Neural-network predictions for materials that may not exist (not first-principles results)

According to ML-r2SCAN meta-GGA, Cu6BeAl (No. 225) has a Fermi-level density of states of 0.293 per eV per atom.
According to ML-r2SCAN meta-GGA, SrSb3Ru4O14 (No. 5) has a predicted fundamental gap including spin–orbit effects of 0.01 eV.
According to ML-r2SCAN meta-GGA, La4Pt3Cu (No. 25) has a wavelength of the dip in reflectivity of 543 nm.
According to ML-r2SCAN meta-GGA, Sr3Y4BiAsP4 (No. 194) has an intensity reflection coefficient at 550 nm of 32.7 %.
According to ML-r²SCAN shifted to the HSE06 gap, Sr3Mo2O9 (No. 167) has a V_d of 22.5.
At the ML-r2SCAN meta-GGA level, CaZn9In2 (No. 166) shows an imaginary part of the interband dielectric function at 3 eV of 11.4.
At the ML-r²SCAN+U level, ZrFe2P4SeO16 (No. 11) shows a largest spin magnetic moment in an atom-centered sphere of 4.02 Bohr magnetons.
According to ML-r2SCAN meta-GGA, La2CoSi3 (No. 8) has a smallest principal value of unscreened ħω_p of 1.75 eV.
At the ML-r2SCAN meta-GGA level, Cr3Co6Ga (No. 65) shows a cell volume per atom of 11.6 A^3/atom.
At the ML-r²SCAN+rVV10 level, CrO2 (101)/MoSi2 (101) shows a junction contact potential of 0.78 eV.
At the ML-r2SCAN meta-GGA level, V2NiSb3 (No. 115) shows a wavelength of the dip in reflectivity of 511 nm.
According to ML-HSE06 hybrid DFT, the (110) La2Se2S surface (No. 72) (from the bulk band edges) has a CBM depth below vacuum of 4.09 eV.
At the ML-r2SCAN meta-GGA level, Ba9Sr3Zn14Ni4Pt (No. 107) shows a ρ of 5.51 g cm⁻³.
According to ML-r2SCAN meta-GGA, Sc4Hf4C6Sn (No. 10) has a D(E_F) of 0.259 per eV per atom.
At the ML-r²SCAN+rVV10 level, TiP6Pd3Se8S12 (No. 36) shows a F_vib(600 K) of -128 meV per atom.
According to ML-r²SCAN+U shifted to the HSE06 gap, MnInO(AsO4) (P1) has a long-wavelength birefringence of 0.065.